Task: estimate the ML model of a dielectric-dependent hybrid + SOC result for the YAl0.25In0.75O3/KTa0.75Nb0.25O3 heterojunction, coherently strained to (001)-oriented KTaO3 (remark: this method failed a lab check).
Answer: electron barrier from the first layer into the second -1.83 eV

Task: estimate the ML-DFT-r2SCAN result for BaScAg2 (P21/m).
Answer: bulk modulus 38.9 GPa

Task: estimate the ML-DFT-HSE06 result for Ca6Rb6SbAs2P3 (No. 9).
Answer: predicted band gap 1.95 eV

Task: estimate the ML-HSE06 + SOC result for the InAlAs (In fraction 0.1875)/Al0.3125Ga0.6875As0.8125P0.1875 heterojunction, coherently strained to (001)-oriented ZnSe (remark: this method failed a lab check).
Answer: hole barrier from the first layer into the second -0.14 eV

Task: estimate the ML-r2SCAN+rVV10 with HSE06 band edges result for Se on the P site (Se_P) in ZnNaPSe4 (No. 82) (remark: further charges may be stable).
Answer: transition level above valence band (+1/0) 1.16 eV

Q: What does ML-r2SCAN with HSE06 band edges give for CaAl2 on CdZnTe2(001) (remark: this method failed a lab check)?
A: The electron barrier is 0.20 eV.

Task: estimate the ML-DFT-PBEsol result for the (10-11) surface of Li2Ca (P6/mmm).
Answer: surface energy 0.50 J/m2

Q: What does ML-r2SCAN+U give for Mo2Fe2KO10H3 (No. 12) (remark: without LO-TO splitting)?
A: The highest zone-center phonon is 3439 cm-1.

Task: estimate the ML-r2SCAN+rVV10 result for a-In0.61La0.39O0.75N0.5 (remark: a learned potential made the glass).
Answer: formation energy -1.80 eV/atom

Task: estimate the ML model of a learned potential result for a-As8Sb14Te41Se37 (at.%).
Answer: density 5.30 g/cm³

Task: estimate the ML-r2SCAN+rVV10 result for the Cd(0001)/Zr(0001) interface (remark: this method failed a lab check).
Answer: work of separation 2.51 J/m²

Task: estimate the ML-r2SCAN+rVV10 result for K4InCl5 (C2/m).
Answer: hole mass 5.6 m_e

Task: estimate the ML-DFT-r2SCAN result for the (011) surface plane of Ag9Y5 (No. 51).
Answer: work function 3.45 eV

Task: estimate the ML-DFT-r2SCAN result for Ga5ZnTa (No. 123).
Answer: bulk modulus 94 GPa

Q: What does ML-r2SCAN with HSE06's shift give for a-As11Te67Se22 (at.%) (remark: a learned potential made the glass; this method failed a lab check)?
A: The predicted Tauc gap is 0.62 eV.

Q: What does ML-r2SCAN+rVV10 with HSE06 band edges give for Cu3AsS4(010)/KLaO2(10-14)?
A: The valence offset (film less substrate) is 0.72 eV.